bismuth titanium oxide (Bi$_2$Ti$_3$O$_9$) [P2$_1$] by ML-r²SCAN => elastic constant (C12) 50 GPa